{"formula": "Sb3O4F", "sg": "No. 14", "xc": "ML-r²SCAN shifted to the HSE06 gap", "birefringence (λ = 589 nm)": 0.08}